Surrogate-model predictions

monoclinic HfO2 (P21/c), W_Hf-Co_i complex
functional: ML-estimated HSE06
remark: shallow levels aren't counted
ε(-2/-3) − E_V: 5.25 eV

monoclinic ZrO2 (P21/c), Li_Zr-S_O pair
functional: ML-HSE06
remark: shallow levels aren't counted
transition level above valence band (+1/-1): 2.46 eV

MgO (Fm-3m), one N atom in an interstitial position in the first coordination shell of substitutional Li on the Mg site
functional: ML-HSE06
remark: shallow levels aren't counted
transition level above valence band (+2/+1): 0.77 eV

3C-SiC (F-43m), Co_i-Si_i pair
functional: ML-predicted HSE06
remark: shallow levels aren't counted
+1/0 level, VBM-referenced: 2.14 eV

wurtzite BeO (P63mc), one Cl atom in an interstitial position and the Be monovacancy side by side
functional: surrogate HSE06
remark: shallow levels aren't counted
0/-1 charge-state transition energy above the VBM: 2.34 eV

theta-Al2O3 (C2/m), Ge_Al-V_Al complex
functional: surrogate HSE06
remark: shallow levels aren't counted
transition level above valence band (+1/0): 0.64 eV

α-quartz SiO2, B_Si-Zn_Si pair
functional: ML-HSE06
remark: shallow levels aren't counted
+1/0 ionization level above the VBM: 0.23 eV

hexagonal La2O3 (P-3m1), Hf_La-Li_i complex
functional: ML-estimated HSE06
remark: shallow levels aren't counted
transition level above valence band (+2/0): 4.78 eV